CdSc₂O₄ in Cmc2₁ was studied in ML-r2SCAN, where its estimated electronic band gap equals 3.2 eV.

the nickel(111)/hafnium germanate (112) interface was studied in ML-r2SCAN+rVV10 with HSE06 band edges, where its electron Schottky barrier equals 2.9 eV.

The (105) surface of BaBr11 in I41/amd was studied in ML-r2SCAN, where its specific surface energy equals 0.1 J/m^2.

The (100) facet of NaSi₁₇ type-II silicon clathrate was studied in ML-r2SCAN, where its work function φ equals 4.4 eV.

Within ML-r2SCAN+U, Ba₃Ni₄SnO₈ in F4̄3m is found to have an estimated electronic band gap of 1.4 eV.

Within an ML model of a dielectric-dependent hybrid with spin–orbit coupling, the junction between SrₓPb₁₋ₓHfO₃ (x = 0.5) and Ba₀.₅Ca₀.₅Sn₀.₂₅Ge₀.₇₅O₃, strained to SrHfO₃ (001) (remark: this method failed a lab check) is found to have a CBM of the second layer relative to the first layer of -2.8 eV.

Within ML-r2SCAN+rVV10, the (103) facet of ordered Mg₀.₂₅Zn₀.₇₅S in I4̄2m (from the bulk band edges) is found to have an ionisation energy of 6.4 eV.

the scandium trialuminide (111)/lanthanum scandate (010) interface was studied in ML-r2SCAN+rVV10 (remark: this method failed a lab check), where its interfacial cleavage energy equals 1.5 J/m^2.

Within ML-r2SCAN, a neutral Sn-site vacancy in La₃Mn₄Sn₄ in Immm (Sn-rich growth conditions) is found to have a formation energy E_f of 2.7 eV.

Within ML-r2SCAN+U, Cs₂PuBr₆ in Fm3̄m is found to have a hole mass of 2.8 m0.

Within ML-r2SCAN+U, Sn/Ca site exchange in CaSn₅O₁₁ in Cmcm (charge: 0) is found to have an energy required to interchange two atoms on nearby lattice sites of 2.3 eV.

Within ML-r2SCAN+rVV10 with HSE06 band edges, the osmium(0001)/niobium pentoxide (100) interface is found to have an electron Schottky barrier of 0.9 eV.

The (001) facet of Bi₂(SO₄)₃ in P2₁/c (from the bulk band edges) was studied in ML-r2SCAN, where its ionisation energy equals 8.3 eV.

ZnSi2NiTeAu3 in P1 was studied in ML-PBEsol with spin–orbit coupling, where its resistivity ρ at 300 K equals 40 μΩ cm.

Within ML-RPBE, the (0001) facet of Ti₂SiN in P6₃/mmc is found to have an adsorption energy of atomic hydrogen at the GGA-RPBE level of -1.2 eV.

Ag₂Bi₂PtS₂O₃ in P2₁2₁2₁ was studied in ML-HSE06, where its estimated electronic band gap equals 1.7 eV.